A fitted model's guesses (not simulated directly):

When Fr2LiCoH6 (P-3m1) is calculated with ML-hybrid DFT (HSE06), the estimated band gap is 4.24 eV.